the Ba$_{0.5}$Ca$_{0.5}$Hf$_{0.25}$Ti$_{0.75}$O$_3$/CaTiO$_3$ interface on a (001) Ba$_{0.5}$Sr$_{0.5}$TiO$_3$ substrate was studied in an ML model of a dielectric-dependent hybrid + spin-orbit coupling (remark: this method failed a lab check), where its valence band offset of Ba$_{0.5}$Ca$_{0.5}$Hf$_{0.25}$Ti$_{0.75}$O$_3$ with respect to CaTiO$_3$ equals -0.1 eV.
a Fe (110)/NdB$_3$O$_6$ (10-1) stack was studied in ML-r2SCAN+rVV10 with HSE06 band edges (remark: this method failed a lab check; 4f levels left out), where its electron barrier height equals 3.3 eV.
Within ML-HSE, ZnIn3AsSe4 (P1) is found to have an ion-clamped dielectric constant of 7.1.
Within ML-r²SCAN, a-Si–Sc–O–N (29.4 at.% Si, 6.5 at.% Sc, 55.1 at.% O and 9 at.% N) (remark: a learned potential made the glass) is found to have an E$_{form}$ of -2.7 eV/atom.